## bilayer NbBr2
ML-r²SCAN+rVV10 results
remark: this method failed a lab check
work of separation: 0.231 J/m²

## bilayer MnPS4
ML-r²SCAN+rVV10 results
remark: this method failed a lab check
work of separation: 0.256 J/m²

## bilayer CuC6N6H4O2
ML-r²SCAN+rVV10 results
remark: this method failed a lab check
work of separation: 0.263 J/m²

## bilayer NbNiTe2
ML-r²SCAN+rVV10 results
remark: this method failed a lab check
work of separation: 0.374 J/m²

## bilayer TiOCl2
ML-r²SCAN+rVV10 results
remark: this method failed a lab check
work of separation: 0.195 J/m²

## bilayer TaTe2Cl2
ML-r²SCAN+rVV10 results
remark: this method failed a lab check
work of separation: 0.250 J/m²

## bilayer As2Se2S
ML-r²SCAN+rVV10 results
remark: this method failed a lab check
work of separation: 0.313 J/m²

## bilayer Nb3SiTe6
ML-r²SCAN+rVV10 results
remark: this method failed a lab check
work of separation: 0.360 J/m²

## bilayer ScGeTe3
ML-r²SCAN+rVV10 results
remark: this method failed a lab check
work of separation: 0.284 J/m²

## bilayer CrLi2Se4
ML-r²SCAN+rVV10 results
remark: this method failed a lab check
work of separation: 0.308 J/m²

## bilayer PdIS
ML-r²SCAN+rVV10 results
remark: this method failed a lab check
work of separation: 0.350 J/m²

## bilayer Nb2NiS6
ML-r²SCAN+rVV10 results
remark: this method failed a lab check
work of separation: 0.340 J/m²